Estimates for ideal, clean interfaces

## AuSn(10-10) on tantalum nitride (11-20) (P-62m)
ML-r²SCAN+rVV10 results
W_sep: 1.12 J/m²

## Y(0001) on BeO(10−10) (wurtzite structure)
ML-r²SCAN+rVV10 results
remark: this method failed a lab check: a work of adhesion's change between two substrates
W_sep: 0.92 J/m²

## dicobalt silicide (100) on LaPb3(100)
ML-r²SCAN+rVV10 results
W_sep: 2.86 J/m²

## V3S(101) on ruthenium(0001)
ML-r²SCAN+rVV10 results
W_sep: 4.44 J/m²

## Fm-3m YSe(100) on Cmcm Hf3AlN(001)
ML-r²SCAN+rVV10 results
W_sep: 1.47 J/m²

## indium(110) on zinc thiogallate (100)
ML-r²SCAN+rVV10 results
remark: this method failed a lab check: work of separation
W_sep: 0.7 J/m²

## tin dioxide (100) on strontium indate (001)
ML-r²SCAN+rVV10 results
W_sep: 1.83 J/m²

## rhodium(III) oxide (001) on magnesium ditelluride (110)
ML-r²SCAN+rVV10 results
W_sep: 2.13 J/m²